compound & theory & remark & result \\
\hline
film of RbCaF$_{3}$ (110) (Pm-3m) on Ca$_{2}$Ta$_{2}$O$_{7}$ (110) (Fd-3m) & ML-r2SCAN+rVV10 with HSE06 band edges & - & valence band lineup (RbCaF$_{3}$ measured from Ca$_{2}$Ta$_{2}$O$_{7}$) -3.71 eV \\
film of Bi$_{2}$GeTe$_{4}$ (0001) (R-3m) on ZnS (110) (F-43m) & ML-r2SCAN+rVV10 with HSE06 band edges & - & valence band lineup (Bi$_{2}$GeTe$_{4}$ measured from ZnS) 1.36 eV \\
film of Fe$_{2}$O$_{3}$ (0001) (R-3c) on CaI$_{2}$ (0001) (P-3m1) & ML-r2SCAN+rVV10 with HSE06 band edges & - & valence band lineup (Fe$_{2}$O$_{3}$ measured from CaI$_{2}$) 0.93 eV \\
film of Gd$_{2}$Ti$_{2}$O$_{7}$ (100) (Fd-3m) on BaZnO$_{2}$ (01-12) (P3$_{1}$21) & ML-r2SCAN+rVV10 with HSE06 band edges & 4f levels left out & valence band lineup (Gd$_{2}$Ti$_{2}$O$_{7}$ measured from BaZnO$_{2}$) -0.75 eV \\
film of CaF$_{2}$ (110) (Fm-3m) on CoF$_{2}$ (100) (P4$_{2}$/mnm) & ML-r2SCAN+rVV10 with HSE06 band edges & - & valence band lineup (CaF$_{2}$ measured from CoF$_{2}$) -2.31 eV \\
film of SiO$_{2}$ (001) (P4$_{1}$2$_{1}$2) on BaO (100) (Fm-3m) & ML-r2SCAN+rVV10 with HSE06 band edges & - & valence band lineup (SiO$_{2}$ measured from BaO) -2.83 eV \\
film of MgPdF$_{6}$ (01-12) (R-3) on La$_{2}$O$_{2}$Se (01-11) (P-3m1) & ML-r2SCAN+rVV10 with HSE06 band edges & - & valence band lineup (MgPdF$_{6}$ measured from La$_{2}$O$_{2}$Se) -3.48 eV \\
film of ZnSe (110) (F-43m) on SiC (110) (F-43m) & ML-r2SCAN+rVV10 with HSE06 band edges & - & valence band lineup (ZnSe measured from SiC) 0.14 eV \\
film of SrF$_{2}$ (111) (Fm-3m) on Na$_{3}$OCl (100) (Pm-3m) & ML-r2SCAN+rVV10 with HSE06 band edges & - & valence band lineup (SrF$_{2}$ measured from Na$_{3}$OCl) -4.04 eV \\
P63/mmc WSe2(0001) on Pnma La2TiO5(001), fit 2 & ML-r2SCAN+rVV10 with HSE06 band edges & - & valence band lineup (WSe$_{2}$ measured from La$_{2}$TiO$_{5}$) 1.01 eV \\
R-3m Sr3V2O8(0001) on Fm-3m MgO(100) & ML-r2SCAN+rVV10 with HSE06 band edges & - & valence band lineup (Sr$_{3}$V$_{2}$O$_{8}$ measured from MgO) -0.90 eV \\
film of KErTe$_{2}$ (0001) (R-3m) on Ba$_{2}$HfS$_{4}$ (001) (I4/mmm) & ML-r2SCAN+rVV10 with HSE06 band edges & 4f levels left out & valence band lineup (KErTe$_{2}$ measured from Ba$_{2}$HfS$_{4}$) 1.96 eV \\